Rough figures, taken from calculations and perturbed at random.

The approximate r²SCAN value of the double donor level (2+/+) above Ev for a N-on-O substitution in hexagonal germanium dioxide (remark: the host may rearrange around N_O(+2)) is -0.34 eV.
The value we adopt for the approximate r²SCAN W_sep (unrelaxed) of a crystalline Nb3Pd gate electrode on amorphous HfO2 (remark: a learned potential made the glass) is 3.54 J/m2.
The approximate HSE06 result for the solute energy difference (germanium interior minus silicon interior) of the Ge/Si(110) heterojunction with O incorporated interstitially at the interface (1.59×10¹⁴ per cm²) is about 1.60 eV.
For Ga on amorphous SiO2 (remark: a learned potential made the glass), we find the approximate r²SCAN W_sep (unrelaxed) to be about 0.3 J/m2.
Estimated double acceptor level (-/2-) above Ev for Ga on Sn's site next to In on Sn's site in rutile SnO2 (P42/mnm) (approximate r²SCAN): about 0.8 eV.
The table lists the approximate r²SCAN 3D migration energy Em (upper bound) for F migration by the vacancy mechanism in GeO2 (P42/mnm, rutile, on O's site, paired with a vacancy of O, charge +3) (remark: The guest and the vacancy have formal charges of one sign, so they may repel, and be kept together only by the definition) as 1.57 eV.
Evaluating the 3D migration energy Em (upper bound) for diffusion of interstitial Be in rhombohedral lithium tantalate (R3c, q = +2) with approximate r²SCAN gives 0.45 eV.
